Surrogate-model predictions

We ran ML-predicted HSE06 on In on Zr's site next to Na on Zr's site in monoclinic ZrO2 and found that its neutral complex dissociation energy is 1.4 eV.
When a single Ga vacancy directly beside the Zn monovacancy in crystalline InGaZnO4, with Ga and Zn ordered in rows is calculated with ML-predicted HSE06, the binding energy (positive if they attract) (v_Ga(0) + v_Zn(-1) → v_Ga–v_Zn(-1)) is 1.05 eV.
We ran surrogate HSE06 on interstitial Co and one Zn atom in place of a host Ga atom side by side in β-Ga2O3 and found that its pair binding energy at total charge 0 is 0.68 eV.
We ran surrogate HSE06 on As occupying one O site and the Ni interstitial on neighbouring sites in monoclinic HfO2 and found that its energy lowering upon pairing, As_O(0) + Ni_i(+1) → As_O–Ni_i(+1) is 1.24 eV.
We ran ML-predicted HSE06 on N substituting for B beside substitutional Cu on the B sublattice in cubic BN and found that its binding energy when E_F lies at the valence band's top is 0.99 eV.
When Mn at an interstitial site in the first coordination shell of Mn occupying one Al site in wurtzite AlN is calculated with ML-estimated HSE06, the fixed-charge binding energy (q = +3) is 0.74 eV.
We ran ML-estimated HSE06 on a V_Si vacancy next to a copper interstitial in zircon (ZrSiO4) and found that its binding energy (positive if they attract) (v_Si(-4) + Cu_i(+1) → v_Si–Cu_i(-3)) is 3.71 eV.
When Zn on Si's site next to interstitial Na in silicon is calculated with estimated HSE06, the pair binding energy for a Fermi level at the valence band's top is 0.43 eV.
When S substituting for O next to a Sb_Si substitution in alpha-quartz SiO2 is calculated with ML-HSE06, the pair binding energy at total charge -1 is 1.24 eV.
We ran ML-HSE06 on La occupying one Ge site in the first coordination shell of a single F interstitial in rutile GeO2 and found that its binding energy when E_F lies at the conduction band's bottom is 0.36 eV.
When a nearest-neighbor pair of interstitial Co and W in place of one Si atom in 4H-SiC is calculated with ML-estimated HSE06, the neutral-state association energy is 1.11 eV.
When one Cl atom in place of a host C atom immediately neighbouring the O_C substitutional defect in C [Fd-3m] is calculated with surrogate HSE06, the binding energy of the complex formed via Cl_C(+2) + O_C(+1) → Cl_C–O_C(+3) is 2.96 eV.
When a complex of sodium at a zinc site and sodium at a zinc site in wurtzite ZnO [P63mc] is calculated with estimated HSE06, the complex binding energy for total charge -1 is -0.07 eV.
When a Mn interstitial beside a missing Ge atom in diamond-cubic Ge is calculated with ML-predicted HSE06, the binding energy of the complex formed via v_Ge(-1) + Mn_i(+1) → v_Ge–Mn_i(0) is 2.44 eV.
We ran ML-HSE06 on In on the Ga site next to a missing N atom in wurtzite GaN and found that its complex binding energy for total charge 0 is 0.75 eV.
We ran surrogate HSE06 on one Sr atom in place of a host Al atom next to Ge substituting for Al in θ-Al2O3 [C2/m] and found that its binding energy at E_F = the valence band's top is -0.28 eV.
We ran estimated HSE06 on Ge replacing a Ti atom paired with an extra, interstitial Cu atom in rutile TiO2 and found that its equilibrium binding energy at the host's own trapped hole's level is 0.18 eV.
We ran surrogate HSE06 on the 1NN complex of substitutional Sr on the Zr site with Ta substituting for Hf in HfZrO4 [Pc] (an ordered alloy) and found that its binding energy for Sr_Zr(-2) + Ta_Hf(-1) → Sr_Zr–Ta_Hf(-3) is -0.04 eV.
When the 1NN complex of Fe at a site normally held by Al with interstitial Cu in zinc-blende AlAs is calculated with ML-HSE06, the binding energy for E_F pinned at the valence band's top is 0.24 eV.
We ran ML-predicted HSE06 on a Be atom occupying a Ge site next to interstitial Li in SiGe, ordered as zinc blende (the real alloy is random) and found that its binding energy of the complex formed via Be_Ge(-2) + Li_i(+1) → Be_Ge–Li_i(-1) is 0.83 eV.
When the nearest-neighbour pair of the Si-on-N substitution and In on the Si sublattice in β-Si3N4 is calculated with surrogate HSE06, the defect-pair binding energy for In_Si(-1) + Si_N(+1) → In_Si–Si_N(0) is 0.75 eV.
When O at a site normally held by As and the Si_Ga substitutional defect side by side in CuAu-I ordered InGaAs2 (an ordered alloy) is calculated with estimated HSE06, the binding energy (attraction positive) for O_As(+1) + Si_Ga(+1) → O_As–Si_Ga(+2) is -0.07 eV.
When F at an interstitial site as a nearest neighbour of a single Na atom replacing In in bixbyite In2O3 is calculated with estimated HSE06, the binding energy of the 0 complex is 1.17 eV.
When a single Cd atom replacing Hf paired with Na at a site normally held by Si at nearest-neighbour distance in HfSiO4 [I41/amd] is calculated with estimated HSE06, the energy released by the reaction Cd_Hf(-1) + Na_Si(0) → Cd_Hf–Na_Si(-1) is 1.49 eV.